formula  space group  case  method  percentage of the inverse lifetime of heat-carrying phonons due to four-phonon collisions
Ra2LaAsO6  Fm-3m, #225  at 300 kelvin  ML-r2SCAN meta-GGA  11.4
Sr6MnO8  Fm-3m, #225  at 300 kelvin  ML-r2SCAN+U  5.40